Estimated by a model fitted to DFT

ML-r2SCAN+rVV10 gives P6422 TaSi2(10-10) on Fm-3m Fe3Si(110) a work of separation (WoS) of 3.62 J m-2.
ML-r2SCAN+rVV10 predicts that a fcc Pd(110)/hexagonal K₃As(101̄0) stack (remark: this method failed a lab check: work of separation) has a work of separation (WoS) of 1.47 J m-2.
ML-r2SCAN+rVV10 gives a cubic TiIr₃(111)/pyrite-type PdSb₂(111) stack a work of separation (WoS) of 2.87 J m-2.
ML-r2SCAN+rVV10 gives a tetragonal Na₂HgO₂(001)/trigonal Li₂ZrF₆(101̄0) stack a work of separation (WoS) of 0.58 J m-2.
ML-r2SCAN+rVV10 predicts that a hexagonal ScB₂(0001)/orthorhombic Cu₃Sn(001) stack has a work of separation (WoS) of 3.03 J m-2.
ML-r2SCAN+rVV10 gives a D03 LaMg₃(111)/cubic Rb₂Te(111) stack (remark: this method failed a lab check: work of separation) a work of separation (WoS) of 0.46 J m-2.
ML-r2SCAN+rVV10 gives I-42d CuInS2(103) on P42/m La2Pd2O5(100) a work of separation (WoS) of 1.32 J m-2.
ML-r2SCAN+rVV10 predicts that Pnma TiSi(110) on Fm-3m Co2MnSn(110) has a work of separation (WoS) of 3.1 J m-2.
ML-r2SCAN+rVV10 predicts that CuPd(110) on Si-ended W5Si3(110) (W5Si3 structure) (remark: this method has passed no lab check, and failed one on pairs that react) has an interfacial cleavage energy of 3.57 J m-2.
ML-r2SCAN+rVV10 gives a rhombohedral CrCl₃(0001)/trigonal La₂O₃(0001) stack a work of separation (WoS) of 0.27 J m-2.
ML-r2SCAN+rVV10 predicts that the interface between Sr(001) and IrSi(011) (remark: this method has passed no lab check, and failed one on pairs that react) has an interfacial cleavage energy of 2.24 J m-2.
ML-r2SCAN+rVV10 gives a cubic MgAg(100)/orthorhombic TiSi(001) stack a work of separation (WoS) of 2.12 J m-2.
ML-r2SCAN+rVV10 gives a rhombohedral NiS(022̄1)/perovskite KMgH₃(110) stack (remark: this method failed a lab check: work of separation) a work of separation (WoS) of 1.2 J m-2.
ML-r2SCAN+rVV10 predicts that P63/mmc BaNiO3(10-10) on P42/mnm ZnF2(101) has a work of separation (WoS) of 0.72 J m-2.
ML-r2SCAN+rVV10 predicts that a tetragonal LaOF(100)/cubic ZrO₂(110) stack has a work of separation (WoS) of 1.41 J m-2.
ML-r2SCAN+rVV10 predicts that a trigonal SrGeTeO₆(0001)/trigonal MgBr₂(0001) stack has a work of separation (WoS) of 0.28 J m-2.
ML-r2SCAN+rVV10 predicts that a B2 HoMg(100)/cubic Sr₃SnO(110) stack has a work of separation (WoS) of 1 J m-2.
ML-r2SCAN+rVV10 gives a hexagonal Nb₂AlC(0001)/hexagonal MoN(112̄0) stack a work of separation (WoS) of 4.42 J m-2.
ML-r2SCAN+rVV10 gives a trigonal SiTe₂(0001)/rhombohedral Al₄C₃(0001) stack (remark: this method failed a lab check: work of separation) a work of separation (WoS) of 0.48 J m-2.
ML-r2SCAN+rVV10 predicts that a CsCl-type NdZn(100)/chalcopyrite AgGaTe₂(110) stack (remark: this method failed a lab check: work of separation) has a work of separation (WoS) of 1.92 J m-2.
ML-r2SCAN+rVV10 predicts that P4/mmm CuAu(001) on P6/mmm YCu5(10-10) has a work of separation (WoS) of 3.34 J m-2.
ML-r2SCAN+rVV10 gives Pnma PtGe(001) on Fm-3m Au(100) a work of separation (WoS) of 2.26 J m-2.
ML-r2SCAN+rVV10 gives a trigonal BaMg₂As₂(0001)/cubic LiBr(110) stack a work of separation (WoS) of 0.42 J m-2.
ML-r2SCAN+rVV10 predicts that a cubic Sr₃SnO(100)/orthorhombic Pd₇Se₄(100) stack has a work of separation (WoS) of 2.22 J m-2.